Task: estimate the ML-r²SCAN with HSE06's shift result for a-Ge-Se (37 at.% Se, balance Ge) (remark: a learned potential made the glass; this method failed a lab check).
Answer: estimated Tauc gap 0.5 eV

Q: What does ML-r²SCAN with HSE06's shift give for a-Zr-Ba-Hf-O (cation ratio Zr:Ba:Hf = 39:36:25) (remark: a learned potential made the glass; this method failed a lab check)?
A: The estimated Tauc gap is 5.3 eV.